Machine-learning estimates for possibly hypothetical materials

MgNi₂O₄ [#88], Ni-on-Mg antisite; ML-r2SCAN with HSE06 band edges (remark: further charges may be stable); transition level above valence band (+1/0): 1.15 eV
Dy₃NOSe₂ [#12], Se vacancy defect; ML-r2SCAN with HSE06 band edges (remark: further charges may be stable; 4f levels left out); transition level above valence band (+1/0): 2.41 eV
In₂O₇Ti₂ [#12], Ti-site Nb; ML-DD-RSH-CAM (remark: further charges may be stable); transition level above valence band (+1/0): 5.06 eV
Na4TiGa7Ag7O18 [P63/mmc], O vacancy; ML-HSE (remark: further charges may be stable); transition level above valence band (+1/0): 1.52 eV
ordered Cd₀.₅Zn₀.₅S [#31], S-on-Cd antisite; ML-r2SCAN+rVV10 with HSE06 band edges (remark: further charges may be stable); transition level above valence band (+1/0): 0.64 eV
Ag₂K₂Te₄Ti [#21], Ti-site Tb; ML-r2SCAN with HSE06 band edges (remark: further charges may be stable; 4f levels left out); transition level above valence band (+1/0): 0.05 eV
AsBiN [#8], Bi vacancy defect; ML-HSE (remark: further charges may be stable); transition level above valence band (+1/0): 0.28 eV
2H epsilon-gallium selenide, Se-site Br; ML-r2SCAN+rVV10 with HSE06 band edges (remark: further charges may be stable); transition level above valence band (+1/0): 1.24 eV
Pb(TeO3)2 [P21/c], interstitial Pb; ML-r2SCAN with HSE06 band edges (remark: further charges may be stable); transition level above valence band (+1/0): 2.49 eV
As₄HgMgSi₂ [#121], Hg interstitial; ML-r2SCAN+rVV10 with HSE06 band edges (remark: further charges may be stable); transition level above valence band (+1/0): 0.71 eV
CuIn₂Nb₃O₁₆P₆S₈ [#12], P-on-In antisite; ML-HSE (remark: further charges may be stable); transition level above valence band (+1/0): 0.95 eV
HfSc₂Te₆Tl₂ [#12], Hf vacancy defect; ML-r2SCAN with HSE06 band edges (remark: further charges may be stable); transition level above valence band (+1/0): 0.01 eV
chalcopyrite In₀.₅Ga₀.₅As, In-site Sn; ML-r2SCAN+rVV10 with HSE06 band edges (remark: further charges may be stable); transition level above valence band (+1/0): 0.83 eV
Be₂GeS₄ [#62], S interstitial; ML-r2SCAN with HSE06 band edges (remark: further charges may be stable); transition level above valence band (+1/0): 0.80 eV
AlMgSbTe [#15], Te-on-Sb antisite; ML-HSE (remark: further charges may be stable); transition level above valence band (+1/0): 2.00 eV
BaP₂Sn₂ [#105], P-site Zn; ML-DD-RSH-CAM (remark: further charges may be stable); transition level above valence band (+1/0): 0.50 eV
α-N₂SZr₂, N vacancy defect; ML-r2SCAN with HSE06 band edges (remark: further charges may be stable); transition level above valence band (+1/0): 1.43 eV
AlAs₃GeZn [#8], Ge-site Sb; ML-r2SCAN+rVV10 with HSE06 band edges (remark: further charges may be stable); transition level above valence band (+1/0): 0.77 eV
AlGaSe₃ [#9], Al interstitial; ML-HSE (remark: further charges may be stable); transition level above valence band (+1/0): 2.14 eV
dicalcium silicide (Ca₂Si) [#62], Si-site Nb; ML-HSE (remark: further charges may be stable); transition level above valence band (+1/0): 0.29 eV
HfMo2O8 [C2/c], Fe on Hf's site; ML-r2SCAN with HSE06 band edges (remark: further charges may be stable); transition level above valence band (+1/0): 0.97 eV
zinc thiogallate (ZnGa₂S₄) [#227], S-on-Ga antisite; ML-r2SCAN with HSE06 band edges (remark: further charges may be stable); transition level above valence band (+1/0): 1.43 eV
As₄Ba₄Zr [#137], As vacancy defect; ML-r2SCAN+rVV10 with HSE06 band edges (remark: further charges may be stable); transition level above valence band (+1/0): 1.33 eV
Cu2InAlTe4 [I-42m], Mg on Cu's site; ML-r2SCAN+rVV10 with HSE06 band edges (remark: further charges may be stable); transition level above valence band (+1/0): 1.16 eV